Estimates for ideal, clean interfaces

| Compound | Functional | Remark | W$_{sep}$ [J/m^2] |
|---|---|---|---|
| trigonal CaZn$_2$P$_2$ (10$\bar{1}$1) with a trigonal Ag$_2$F (01$\bar{1}$1) overlayer | ML-predicted r2SCAN+rVV10 | this method failed a lab check: work of separation | 1.1 |
| TiAl(101) on Sn-ended Ti2SnC(0001) (211 MAX structure) | ML-predicted r2SCAN+rVV10 | this method has passed no lab check, and failed one on pairs that react | 2.8 |
| hexagonal LaZn$_5$ (10$\bar{1}$0) with a TaN (10$\bar{1}$0) [P$\bar{6}$2m] overlayer | ML-predicted r2SCAN+rVV10 | - | 3.7 |
| hexagonal Tc (10$\bar{1}$1) with a cubic LiZn (100) overlayer | ML-predicted r2SCAN+rVV10 | - | 3.1 |
| hexagonal Y$_5$Ge$_3$ (10$\bar{1}$0) with a tetragonal SrGa$_4$ (101) overlayer | ML-predicted r2SCAN+rVV10 | - | 2.4 |
| hexagonal Zr (0001) with a rhombohedral PdCoO$_2$ (0001) overlayer | ML-predicted r2SCAN+rVV10 | - | 6.2 |
| P21/c TaON(100) on Fm-3m Rb2PtCl6(111) | ML-predicted r2SCAN+rVV10 | - | 0.3 |
| bcc Li (110) with a hexagonal ScTe (10$\bar{1}$3) overlayer | ML-predicted r2SCAN+rVV10 | - | 1 |
| hexagonal PtSn (10$\bar{1}$1) with a L12 HfIr$_3$ (110) overlayer | ML-predicted r2SCAN+rVV10 | - | 3.7 |
| Fm-3m Co2FeAl(100) on P21/c SrNb2O6(011) | ML-predicted r2SCAN+rVV10 | this method failed a lab check: work of separation | 0.9 |
| tetragonal Hf$_2$Si (211) with a monoclinic Pt$_5$Se$_4$ (001) overlayer | ML-predicted r2SCAN+rVV10 | - | 2.6 |
| antifluorite Rh$_2$P (111) with an orthorhombic YGe (111) overlayer | ML-predicted r2SCAN+rVV10 | - | 2.5 |
| cubic Ni$_3$Ge (110) with a tetragonal NbAs (103) overlayer | ML-predicted r2SCAN+rVV10 | - | 3.3 |
| P6/mmm CoSn(20-21) on Pna21 MgSiN2(100) | ML-predicted r2SCAN+rVV10 | this method failed a lab check: work of separation | 1.4 |
| cubic GaAs (110) with an orthorhombic PdS$_2$ (001) overlayer | ML-predicted r2SCAN+rVV10 | - | 0.3 |
| antifluorite Ir$_2$P (100) with a tetragonal Zr$_3$Te (110) overlayer | ML-predicted r2SCAN+rVV10 | - | 6.3 |
| orthorhombic Ba$_2$ZnBi$_2$ (010) with an orthorhombic Ru$_2$Si (010) overlayer | ML-predicted r2SCAN+rVV10 | this method failed a lab check: work of separation | 1.5 |
| trigonal Sm$_2$O$_2$Se (01$\bar{1}$1) with a cubic NaCl (100) overlayer | ML-predicted r2SCAN+rVV10 | - | 0.4 |
| Pm-3m HoHg(110) on Cmcm ScSi(010) | ML-predicted r2SCAN+rVV10 | - | 1.9 |
| Nb (110) bonded to Al-ended AlB$_2$ (0001) | ML-predicted r2SCAN+rVV10 | this method has passed no lab check, and failed one on pairs that react | 4.1 |
| body-centered tetragonal In (001) with a hexagonal Pt$_2$Si$_3$ (0001) overlayer | ML-predicted r2SCAN+rVV10 | - | 1.9 |
| Ir (111) bonded to La$_2$SiO$_5$ (100) | ML-predicted r2SCAN+rVV10 | this method failed a lab check: a work of adhesion's change between two substrates | 1.1 |
| I4/mcm CoSn2(100) on P63/mmc Tm(10-11) | ML-predicted r2SCAN+rVV10 | - | 2.9 |
| cubic NaF (100) with a cubic RbH (100) overlayer | ML-predicted r2SCAN+rVV10 | - | 0.2 |
| CuZn(110) on Ti-ended CaTiO3(010) (orthorhombic perovskite structure) | ML-predicted r2SCAN+rVV10 | this method failed a lab check: a work of adhesion's change between two substrates | 0.9 |
| orthorhombic SrRuO$_3$ (010) with a tetragonal MnIr (112) overlayer | ML-predicted r2SCAN+rVV10 | - | 3.6 |
| K (110) bonded to PbWO$_4$ (101) | ML-predicted r2SCAN+rVV10 | this method failed a lab check: a work of adhesion's change between two substrates | 0.8 |
| hexagonal AlB$_2$ (0001) with a rhombohedral Y$_2$C (0001) overlayer | ML-predicted r2SCAN+rVV10 | - | 4 |
| orthorhombic Cu$_2$SnTe$_3$ (121) with a B2 VTc (111) overlayer | ML-predicted r2SCAN+rVV10 | - | 3.4 |
| monoclinic V$_2$Se$_9$ (110) with an ilmenite-type CaSnO$_3$ (01$\bar{1}$2) overlayer | ML-predicted r2SCAN+rVV10 | - | 1 |
| La (111) bonded to PtSi (111) | ML-predicted r2SCAN+rVV10 | this method has passed no lab check, and failed one on pairs that react | 3.1 |
| Fm-3m Al(111) on I41md NbP(103) | ML-predicted r2SCAN+rVV10 | - | 2.1 |